Machine-learning estimates, not calculations

| Formula | Functional | Remark | Ideal work of separation [J/m^2] |
|---|---|---|---|
| P-62m TaN(10-10) on Cmcm ScGe(010) | surrogate r2SCAN+rVV10 | - | 3.24 |
| Pm-3m TiRu(110)/Fd-3m Si(110) | surrogate r2SCAN+rVV10 | this method failed a lab check: work of separation | 4.07 |
| P6/mmm NbB2(10-11)/Cmcm FeAl6(100) | surrogate r2SCAN+rVV10 | - | 2.44 |
| Fm-3m Pb(111)/C2/m BaBiO3(010) | surrogate r2SCAN+rVV10 | this method failed a lab check: work of separation | 1.1 |